Estimates for ideal, clean interfaces

[estimated r2SCAN+rVV10] cubic Pd3Sn(111)/fcc Pt(110): work of separation = 3.33 J m⁻²
[estimated r2SCAN+rVV10] bcc Cr(111)/rhombohedral MgPSe3(0001) (remark: this method failed a lab check: work of separation): work of separation = 2.33 J m⁻²
[estimated r2SCAN+rVV10] orthorhombic Li2PdO2(011)/orthorhombic ScAlN2(100) [wurtzite (11-20)]: work of separation = 1.26 J m⁻²
[estimated r2SCAN+rVV10] cubic SnF3(100)/cubic SrTiO3(100): work of separation = 1.06 J m⁻²